Machine-learning estimates, not calculations

We ran surrogate HSE06 on a sodium–antimony defect pair (NaAl–SbAl) in rhombohedral perovskite lanthanum aluminate and found that its binding energy Eb (> 0 is attractive) for Na_Al[2−] + Sb_Al[2+] ⇌ (Na_Al-Sb_Al)[0] is 0.72 eV.
When a cadmium–oxygen defect pair (CdGa–OAs) in CuAu-I ordered In0.5Ga0.5As [P-4m2] (ordered alloy phase) is calculated with ML-HSE06, the binding energy Eb (> 0 is attractive) for neutral pair from neutral constituents is 1.52 eV.
We ran surrogate HSE06 on a complex of a magnesium substitutional and vanadium at an interstitial site in silicon (Si) and found that its binding energy Eb (> 0 is attractive) for Fermi level in the middle of the gap is 2 eV.
We ran ML-predicted HSE06 on an aluminum–chromium defect pair (Al_Ga–Cr_i) in gallium nitride (GaN) and found that its binding energy Eb (> 0 is attractive) for Al_Ga[0] + Cr_i[3+] ⇌ (Al_Ga-Cr_i)[3+] is -0.01 eV.